Machine-learning estimates for possibly hypothetical materials (not first-principles results)

[ML-DFT (r2SCAN)] Sr2RhTaO6 in P21/c: highest polar longitudinal frequency = 764 cm-1